Estimates for ideal, clean interfaces

1. P-421m BaSe3(001) on P63mc AlN(11-20): estimated r2SCAN+rVV10 interface separation energy 0.71 J m⁻²
2. tetragonal BaTiO<sub>3</sub>(100)/rhombohedral TlErS<sub>2</sub>(0001): estimated r2SCAN+rVV10 interface separation energy 0.29 J m⁻²
3. L12 NbRh<sub>3</sub>(110)/cubic PtAl(110): estimated r2SCAN+rVV10 interface separation energy 4.25 J m⁻²
4. rutile-structured GeO<sub>2</sub>(101) covered by Ca(001): estimated r2SCAN+rVV10 (remark: this method failed a lab check: a work of adhesion's change between two substrates) work of interfacial separation per unit area 3.62 J m⁻²
5. Pnnm CuSe2(001) on Pnma SrCO3(001): estimated r2SCAN+rVV10 (remark: this method failed a lab check: work of separation) interface separation energy 0.37 J m⁻²
6. tetragonal Hf<sub>3</sub>Te<sub>2</sub>(001)/cubic K<sub>2</sub>Pt(110): estimated r2SCAN+rVV10 (remark: this method failed a lab check: work of separation) interface separation energy 0.54 J m⁻²
7. Fd-3m ZrMo2(110) on F-43m AlSb(110): estimated r2SCAN+rVV10 (remark: this method failed a lab check: work of separation) interface separation energy 2.79 J m⁻²
8. antifluorite Na<sub>2</sub>Te(111)/hexagonal PbI<sub>2</sub>(0001): estimated r2SCAN+rVV10 interface separation energy 0.16 J m⁻²
9. tetragonal VNi<sub>3</sub>(001)/vacancy-ordered double perovskite Cs<sub>2</sub>ZrCl<sub>6</sub>(110): estimated r2SCAN+rVV10 (remark: this method failed a lab check: work of separation) interface separation energy 0.5 J m⁻²
10. Re-terminated ReB<sub>2</sub>(0001) covered by Ta(110): estimated r2SCAN+rVV10 (remark: this method has passed no lab check, and failed one on pairs that react) work of interfacial separation per unit area 5.9 J m⁻²
11. pyrochlore Bi<sub>2</sub>Ru<sub>2</sub>O<sub>7</sub>(111)/monoclinic Ga<sub>2</sub>S<sub>3</sub>(010): estimated r2SCAN+rVV10 (remark: this method failed a lab check: work of separation) interface separation energy 0.87 J m⁻²
12. CsCl-type NdZn(110)/tetragonal RbAlF<sub>4</sub>(001): estimated r2SCAN+rVV10 (remark: this method failed a lab check: work of separation) interface separation energy 0.23 J m⁻²
13. P4/mmm TiAl(101) on Pm-3m YbIn(110): estimated r2SCAN+rVV10 interface separation energy 2.36 J m⁻²
14. rhombohedral BiI<sub>3</sub>(01-12)/cubic PbS(111): estimated r2SCAN+rVV10 interface separation energy 0.31 J m⁻²
15. Pm-3m PdCu3(111) on P4/nmm HfSiS(001): estimated r2SCAN+rVV10 interface separation energy 1.17 J m⁻²
16. hexagonal Nb<sub>5</sub>N<sub>6</sub>(0001)/c-BN(111)B: estimated r2SCAN+rVV10 (remark: this method failed a lab check: work of separation) interface separation energy 3.81 J m⁻²
17. Pm-3m NbO(100) on Fm-3m PbF2(111): estimated r2SCAN+rVV10 (remark: this method failed a lab check: work of separation) interface separation energy 1.54 J m⁻²
18. Fm-3m ZrN(100) on F-43m ScPtSb(110): estimated r2SCAN+rVV10 (remark: this method failed a lab check: work of separation) interface separation energy 1.72 J m⁻²
19. half-Heusler YPtSb(100)/cubic Ca<sub>3</sub>SnO(100): estimated r2SCAN+rVV10 interface separation energy 1.22 J m⁻²
20. fcc Cu(111)/trigonal MgCl<sub>2</sub>(0001): estimated r2SCAN+rVV10 (remark: this method failed a lab check: work of separation) interface separation energy 0.24 J m⁻²
21. cubic Ni<sub>3</sub>Ge(100)/orthorhombic BaZnF<sub>4</sub>(010): estimated r2SCAN+rVV10 (remark: this method failed a lab check: work of separation) interface separation energy 0.62 J m⁻²
22. hexagonal WC(10-10)/tetragonal BaNb<sub>4</sub>O<sub>6</sub>(100): estimated r2SCAN+rVV10 interface separation energy 4.87 J m⁻²
23. rhombohedral SrSn<sub>2</sub>As<sub>2</sub>(0001)/cubic MgS(100): estimated r2SCAN+rVV10 (remark: this method failed a lab check: work of separation) interface separation energy 0.37 J m⁻²
24. Fm-3m YSb(100) on Fm-3m SnF3(100): estimated r2SCAN+rVV10 (remark: this method failed a lab check: work of separation) interface separation energy 0.76 J m⁻²